Machine-learning estimates for materials that may not exist (not simulated directly):

Compound; Space group; System; Theory; Remark; Result
Y5Si2Ge2Te14; C2/m, monoclinic; -; ML-r2SCAN+rVV10; -; bulk elastic modulus 24.1 GPa
Pt(111) in contact with rock salt-type ZrN(110); -; -; ML-r2SCAN+rVV10; this method failed a lab check; ideal work of separation (W_sep) 4.19 J m⁻²
NaAsGe; F-43m, cubic; -; ML-DFT (r2SCAN); without LO-TO splitting; highest phonon wavenumber at q = 0 (without LO–TO splitting) 228 1/cm
Os(0001) in contact with wurtzite-type AlN(10−10); -; -; ML-r2SCAN+rVV10 with HSE06 band edges; -; Schottky barrier to the conduction band 3.28 eV
amorphous Fe44Zn29Sn27 oxide; -; -; ML-r2SCAN+rVV10; a learned potential made the glass; formation energy E_f -1.81 eV/atom
Ta3ZnN; Cmcm, orthorhombic; -; ML-DFT (r2SCAN); -; estimated Eg 0.00 eV
largely disordered Os3Ca gate electrode on a-ZrO2, interfacial oxygen 2 nm⁻²; -; -; ML-DFT (r2SCAN); a learned potential made the glass; work of separation with slabs frozen at the interface geometry 3.59 J m⁻²
melt-quenched amorphous Zr14Ge27Sb19Te40; -; -; ML-r2SCAN with HSE06's shift; "a learned potential made the glass; this method failed a lab check"; estimated Tauc optical gap 0.69 eV
bcc Mo; -; dilute Ti impurity; ML-DFT (r2SCAN); -; E_sol relative to the pure solute element -0.98 eV
melt-quenched amorphous Ti0.54Ca0.46O0.616N0.616; -; -; ML-r2SCAN+rVV10; a learned potential made the glass; Young's modulus 104 GPa
ScZn; Cmcm; -; ML-DFT (r2SCAN); -; αV/3 at 300 K 13.8 ppm/K
SeF4; P212121, orthorhombic; -; ML-r2SCAN and r2SCAN+rVV10; -; high-frequency dielectric constant 2.46
Ta2B on CdS(0001); -; -; ML-r2SCAN with HSE06 band edges; this method failed a lab check; Schottky barrier to the conduction band -0.23 eV
melt-quenched amorphous Ge22As22Te46Se10; -; -; ML-r2SCAN+D3; a learned potential made the glass; energy of formation 0.06 eV/atom
Cu2ZnGeTeS3; Cm, monoclinic; -; ML-DFT (r2SCAN); -; hole effective mass mh* 0.62 m₀
Al; P63/mmc, hexagonal; dilute S impurity; ML-DFT (r2SCAN); -; E_sol relative to the pure solute element 0.77 eV
ScTi3Pd12; P4/mmm; -; ML-DFT (r2SCAN); -; estimated Eg 0.00 eV
amorphous SiO2–HfO2 dielectric stack incorporating a layer of Ca–Ho–O with cation fractions of 50% Ca and 50% Ho; -; -; ML-DFT (r2SCAN); "a learned potential made the glass; this method failed a lab check; the HfO2 is largely crystalline"; gate threshold voltage shift -0.639 V
NbVS3; P312; (0001) surface; ML-r2SCAN+rVV10; -; WF 4.40 eV
melt-quenched amorphous As9Sb27P9Te55; -; -; ML-r2SCAN+rVV10; a learned potential made the glass; volumetric mass density 5.60 g/cm³
Ti(10-11) (P63/mmc) on Mg4Nb2O9(0001) (P-3c1); -; -; ML-r2SCAN+rVV10 with HSE06 band edges; this method failed a lab check; Schottky barrier to the conduction band 0.50 eV
Fe2IrBe; Imma, orthorhombic; (110) surface; ML-DFT (r2SCAN); -; H adsorption energy (r2SCAN) -0.74 eV
V(110) in contact with rock salt-type KBr(001); -; -; ML-r2SCAN+rVV10; this method failed a lab check; ideal work of separation (W_sep) 0.50 J m⁻²
melt-quenched amorphous (P2O5)0.187(TiO2)0.374(ZrO2)0.335(Al2O3)0.103; -; -; ML-r2SCAN+rVV10; a learned potential made the glass; formation energy E_f -3.13 eV/atom
ScAg2Sn; I-4m2, tetragonal; (114) surface; ML-DFT (r2SCAN); -; WF 4.14 eV
Y3SbS6; Cmc21, orthorhombic; neutral S vacancy (V_S), in the sulfur-rich limit; ML-DFT (r2SCAN); -; ΔEf 2.02 eV
WSSe monolayer (Se side down) on an Ag(100) electrode; -; -; ML-r2SCAN+rVV10; -; unrelaxed interfacial cleavage energy 0.66 J m⁻²
Mg3NiCu2; Cmmm, orthorhombic; (151) surface; ML-DFT (r2SCAN); -; WF 3.86 eV
Sr2Cu2Pt3Rh2; P6/mmm; -; ML-DFT (r2SCAN); -; ωp 3.45 eV
Sc8InTe4; I4/m, tetragonal; (110) surface; ML-DFT (r2SCAN); -; WF 3.27 eV
melt-quenched amorphous (B2O3)0.695(MgO)0.186(ZrO2)0.119; -; -; ML-r2SCAN+rVV10; a learned potential made the glass; volumetric mass density 2.32 g/cm³
Cs4LaTlAu3Cl12F5; C2/m, monoclinic; -; ML-DFT (r2SCAN); -; static εr 8.1